Machine-learning estimates, not calculations

We ran estimated r²SCAN+rVV10 on Ge(111) covered by NiSi(001) (remark: this method failed a lab check: work of separation) and found that its ideal work of separation is 2 J/m^2.
We ran estimated r²SCAN+rVV10 on Gd₃NbO₇(010) covered by ZrC(100) (remark: this method failed a lab check: work of separation) and found that its ideal work of separation is 1 J/m^2.
When PrOI(001) covered by Zr₂Ni(101) is calculated with estimated r²SCAN+rVV10 (remark: this method failed a lab check: work of separation), the ideal work of separation is 0.5 J/m^2.
When Th(111) covered by NbAs(001) is calculated with estimated r²SCAN+rVV10, the ideal work of separation is 3.5 J/m^2.
When the CuAu(101)–GeO₂(100) (rutile structure) interface is calculated with estimated r²SCAN+rVV10 (remark: this method failed a lab check: a work of adhesion's change between two substrates), the ideal work of separation is 0.6 J/m^2.
We ran estimated r²SCAN+rVV10 on P4/mmm FePt(101) on Pnma NiSi(011) and found that its ideal work of separation is 3.1 J/m^2.
We ran estimated r²SCAN+rVV10 on MoP(10-11) covered by SrSn(111) and found that its ideal work of separation is 1.9 J/m^2.
We ran estimated r²SCAN+rVV10 on cubic La(110) covered by LaZn(110) and found that its ideal work of separation is 1.8 J/m^2.
When Rb₂PbCl₆(110) covered by LaSb₅O₁₂(10-14) is calculated with estimated r²SCAN+rVV10, the ideal work of separation is 0.4 J/m^2.
When Pt₃Si(10-1) covered by LaRu₂(110) is calculated with estimated r²SCAN+rVV10, the ideal work of separation is 4.1 J/m^2.
When tetragonal MoO₂(101) covered by TiIr₃(111) is calculated with estimated r²SCAN+rVV10, the ideal work of separation is 3.5 J/m^2.
When FeNi(101) covered by Pt(111) is calculated with estimated r²SCAN+rVV10, the ideal work of separation is 4.9 J/m^2.
When Hf₃Ge(100) covered by CuAl(10-1) is calculated with estimated r²SCAN+rVV10, the ideal work of separation is 3.5 J/m^2.
We ran estimated r²SCAN+rVV10 on AlGaN₂(010) [wurtzite (10-10)] covered by HfH₂(112) (remark: this method failed a lab check: work of separation) and found that its ideal work of separation is 3.2 J/m^2.
We ran estimated r²SCAN+rVV10 on Gd₂Ti₂O₇(100) covered by TiTc(100) (remark: this method failed a lab check: work of separation) and found that its ideal work of separation is 1.8 J/m^2.
When P6/mmm YSi2(11-20) on Fm-3m PbS(110) is calculated with estimated r²SCAN+rVV10 (remark: this method failed a lab check: work of separation), the ideal work of separation is 0.7 J/m^2.
We ran estimated r²SCAN+rVV10 on P63/mmc Os(0001) on Ima2 Ca2Al2O5(010) (remark: this method failed a lab check: work of separation) and found that its ideal work of separation is 1.6 J/m^2.
We ran estimated r²SCAN+rVV10 on tetragonal MoO₂(101) covered by Pd₃Sn(111) and found that its ideal work of separation is 1.9 J/m^2.
When LaCuOSe(102) covered by SrHg(100) is calculated with estimated r²SCAN+rVV10 (remark: this method failed a lab check: work of separation), the ideal work of separation is 1.1 J/m^2.
We ran estimated r²SCAN+rVV10 on Si(100) covered by Au(111) (remark: this method failed a lab check: work of separation) and found that its ideal work of separation is 2.4 J/m^2.
When Bi₂Se₃(0001) covered by Nb₂AlC(0001) is calculated with estimated r²SCAN+rVV10 (remark: this method failed a lab check: work of separation), the ideal work of separation is 3 J/m^2.
We ran estimated r²SCAN+rVV10 on Fd-3m Pd13Te3(111) on Fd-3m LaNi2(111) and found that its ideal work of separation is 3.2 J/m^2.
When LaTe(100) covered by hexagonal Co(0001) is calculated with estimated r²SCAN+rVV10, the ideal work of separation is 2.1 J/m^2.
We ran estimated r²SCAN+rVV10 on Pt₂Si₃(0001) covered by SrTl(111) and found that its ideal work of separation is 1.8 J/m^2.